Al1 O6 Sc3 (P-1), aluminum monovacancy (V<sub>Al</sub>), in the growth limit that most favours this defect
functional: ML-r²SCAN with HSE06 band edges
remark: further charges may be stable
formation energy in the +2 charge state with the Fermi level at the valence band maximum: 3.8 eV

Si3 Ti4 V1 (I4/mmm)
functional: ML-DFT (r2SCAN)
formation energy E<sub>f</sub> calculated with spin–orbit coupling (SOC): -0.7 eV/atom

Cl4 F2 K2 Mo1 (I4/mmm)
functional: ML-r²SCAN+rVV10
splitting between the lowest CB and the next like-spin CB: 1.3 eV

Co2 Ru1 Si1 (P4/mmm)
functional: ML-DFT (r2SCAN)
plasma frequency along the direction where it is lowest: 4.8 eV

Bi3 F6 P1 (Pbcm)
functional: ML-r²SCAN with spin–orbit coupling
coefficient α of the linear-in-k spin splitting in the conduction band: 0.000 eV Å

As2 Ba3 Cu3 In1 S6 Se3 (P2<sub>1</sub>/m)
functional: ML-r²SCAN+rVV10
estimated smallest direct gap including spin–orbit coupling (SOC): 1.0 eV

Ru(10-10)/δ-NbN(100) interface
functional: ML-r²SCAN+rVV10
interfacial contact potential: 1.8 eV

ErRh4Ge2 (Pnnm)
functional: ML-DFT (r2SCAN)
density of states at the Fermi level: 0.44 per eV per atom